Within ML-r2SCAN shifted to the HSE06 gap, Cu<sub>10</sub>Mn<sub>2</sub>Ga<sub>4</sub>S<sub>13</sub> in P-42m, tetragonal is found to have a birefringence at 589 nm of 0.051.
K<sub>2</sub>U(PO<sub>4</sub>)<sub>2</sub> in P-3m1, trigonal was studied in ML-r2SCAN+U shifted to the HSE06 gap, where its birefringence at 589 nm equals 0.0155.